Surrogate-model predictions

Crystal & Space group & System & Method & Remark & Result \\
\hline
zinc-blende ZnS & F-43m & In on Zn's site next to Sc on Zn's site & estimated hybrid DFT (HSE06) & - & binding energy (positive if they attract) (between neutral defects) 0.59 eV \\
B4 zinc monoxide & - & sodium-iodine pair (Na$_{Zn}$–I$_{O}$) & ML-estimated hybrid DFT (HSE06) & - & binding energy (positive if they attract) (I_O(+2) + Na_Zn(-1) → I_O–Na_Zn(+1)) 1.53 eV \\
c-elemental silicon & - & tin-rhenium pair (Sn$_{Si}$–Re$_{Si}$) & ML-hybrid DFT (HSE06) & - & binding energy (positive if they attract) (Re_Si(+3) + Sn_Si(0) → Re_Si–Sn_Si(+3)) 0.25 eV \\
ZB indium monophosphide & - & vacancy-molybdenum pair (V$_{In}$–Mo$_{In}$) & surrogate hybrid DFT (HSE06) & - & binding energy (positive if they attract) (Mo_In(+1) + v_In(-3) → Mo_In–v_In(-2)) 1.07 eV \\
zinc-blende ZnTe & - & migration of the Mg$_{Zn}$–V$_{Zn}$ pair, -2 charge state & ML-estimated DFT (r2SCAN) & - & migration barrier 1.35 eV \\
β-Ga2O3 & C2/m & Ti on Ga's site next to interstitial Ga & ML-predicted hybrid DFT (HSE06) & shallow levels aren't counted & transition level above valence band (+3/+1) 3.63 eV \\
zinc-blende Si$_{0.5}$Ge$_{0.5}$ & - & nitrogen-sulfur pair (N$_{i}$–S$_{Ge}$), an ordered alloy & ML-estimated hybrid DFT (HSE06) & - & binding energy (positive if they attract) (Fermi level at the conduction band's bottom) 1.02 eV \\
hafnon (hafnium(IV) silicate) & - & hydrogen-iron pair (H$_{i}$–Fe$_{i}$) & estimated hybrid DFT (HSE06) & shallow levels aren't counted & transition level below conduction band (+4/+3) 6.16 eV \\